Surrogate-model predictions for possibly hypothetical materials (not calculations).

[ML-r2SCAN] MgAlCl5 [C2/c, #15] (remark: without LO-TO splitting): ω_max(Γ) = 514 cm-1
[ML-r2SCAN] SrNi2F8 [P4/mcc, #124] (remark: without LO-TO splitting): ω_max(Γ) = 654 cm-1
[ML-r2SCAN+D4] CaMg3Si4O12 [P2/c] (remark: without LO-TO splitting): ω_max(Γ) = 1123 cm-1
[ML-r2SCAN+rVV10] Ba(GaF4)2 [C2/m, #12] (remark: without LO-TO splitting): ω_max(Γ) = 601 cm-1
[ML-r2SCANh] Sc2Ga6Si2B2O19 [P2/c, #13] (remark: without LO-TO splitting): ω_max(Γ) = 1316 cm-1
[ML-r2SCAN] Tm2Sc4Cr9O36 [I-4, #82] (remark: without LO-TO splitting): ω_max(Γ) = 1024 cm-1
[ML-r2SCAN+rVV10] TlYCl4 [I4/mmm, #139] (remark: without LO-TO splitting): ω_max(Γ) = 284 cm-1
[ML-r2SCAN+rVV10] V15P64S [C2] (remark: without LO-TO splitting): ω_max(Γ) = 526 cm-1
[ML-r2SCAN] LiNpClF4 [C2/m, #12] (remark: without LO-TO splitting): ω_max(Γ) = 539 cm-1
[ML-r2SCAN] Ca3ZrO6 [P2_1/c, #14] (remark: without LO-TO splitting): ω_max(Γ) = 772 cm-1
[ML-r2SCAN] YHfTaO6 [P-31c, #163] (remark: without LO-TO splitting): ω_max(Γ) = 768 cm-1
[ML-HSE06] PbHfS3 [Pbam, #55] (remark: without LO-TO splitting): ω_max(Γ) = 367 cm-1
[ML-r2SCAN+rVV10] BiScSe3 [R3m, #160] (remark: without LO-TO splitting): ω_max(Γ) = 261 cm-1
[ML-r2SCAN] SrIn2Te2PtS2O16 [P-1, #2] (remark: without LO-TO splitting): ω_max(Γ) = 1149 cm-1
[ML-r2SCAN] Gd4As2O4S5 [P1, #1] (remark: without LO-TO splitting): ω_max(Γ) = 579 cm-1
[ML-r2SCANh] Zn2I5Cl [P21/m] (remark: without LO-TO splitting): ω_max(Γ) = 288 cm-1